Learned estimates of DFT results for known or invented materials.

## monoclinic V<sub>5</sub>H<sub>5</sub>Cl<sub>2</sub>CuNO in P2<sub>1</sub>/c
ML-r2SCAN+rVV10 results
elastic constant C<sub>11</sub>: 102 GPa

## tetragonal NbZrSb in I4/mmm
ML-r2SCAN results
elastic constant C<sub>11</sub>: 146 GPa

## BaY4Bi5 in Immm
ML-r2SCAN+rVV10 results
elastic constant C<sub>11</sub>: 92 GPa

## rhombohedral SrCo<sub>2</sub>Ge in R-3m
ML-r2SCAN results
elastic constant C<sub>11</sub>: 187 GPa

## cubic Ag<sub>7</sub>Cu in Fm-3m
ML-r2SCAN results
elastic constant C<sub>11</sub>: 130 GPa

## tetragonal Ti<sub>2</sub>WAu in P4/mmm
ML-r2SCAN results
elastic constant C<sub>11</sub>: 253 GPa

## orthorhombic LaSbS<sub>3</sub> in Pnma
ML-r2SCAN results
elastic constant C<sub>11</sub>: 74 GPa

## tetragonal CaRhIrSn<sub>2</sub> in P4/nmm
ML-r2SCAN results
elastic constant C<sub>11</sub>: 141 GPa

## monoclinic Hf<sub>2</sub>Co<sub>2</sub>Ni<sub>5</sub> in C2/m
ML-r2SCAN results
elastic constant C<sub>11</sub>: 309 GPa

## TiO(SO4) in C2/c
ML-r2SCAN results
elastic constant C<sub>11</sub>: 139 GPa

## monoclinic Ga<sub>6</sub>S<sub>7</sub> in P2<sub>1</sub>/m
ML-r2SCAN results
elastic constant C<sub>11</sub>: 82 GPa

## triclinic BeGe<sub>6</sub>TeO<sub>12</sub> in P-1
ML-r2SCAN+U results
elastic constant C<sub>11</sub>: 116 GPa